Estimates for ideal, clean interfaces

{"formula": "film of TmIn₃(100) on ScPdSb(100)", "xc": "ML-estimated r²SCAN+rVV10", "remark": "this method failed a lab check: work of separation", "work of separation [J/m²]": 2.12}
{"formula": "film of ThGe(100) on RuO₂(110)", "xc": "ML-estimated r²SCAN+rVV10", "work of separation [J/m²]": 3.38}
{"formula": "film of Nb₃Au(100) on Er₂O₂Se(011̄1)", "xc": "ML-estimated r²SCAN+rVV10", "remark": "this method failed a lab check: work of separation", "work of separation [J/m²]": 1.77}
{"formula": "film of Co₂B(101) on tetragonal YSi₂(101)", "xc": "ML-estimated r²SCAN+rVV10", "work of separation [J/m²]": 4.1}